formula	space group	method	remark	estimated energy gap [eV]
ZrHf3YCa2LiO12	#76	ML-HSE	-	6.10
SrCuScSe3	P21/m	ML-G0W0 with spin-orbit coupling	-	1.36
Sc2Mn2Sr3O5S2	#139	ML-GW (G0W0@r²SCAN)	-	2.23
LaInBr3	#12	ML-HSE06+D3	-	2.35
LiBSe2	Cc	ML-GW (G0W0@r²SCAN)	-	3.55
GaIn3Pt4Nb3Ta	#111	ML-HSE	-	0.94
Rb5KTe3	#156	ML-HSEsol	-	2.38
Sm3Am3Cd8Te10O10	P4mm	ML-HSE	4f levels left out	0.00
In6CuSb2Rh6Au3	P1	ML-HSE	-	0.00
PuSe3	#11	ML-HSE	-	0.42
B4SbF9	#62	ML-HSE	-	5.05
Sc6C2OS3	#12	ML-HSE	-	0.00
ScHCl	#166	ML-HSE	-	0.00
SC10N2H10Cl4	#12	ML-HSE	-	3.16
LaAlSe2	Pm	ML-HSE	-	0.50
Rb2HfTe3	C2/m	ML-HSE	-	1.78